formula  method  remark  average bond distance [Å]
amorphous In57Ga22Ba21 oxide  ML-r2SCAN+rVV10  a learned potential made the glass  2.26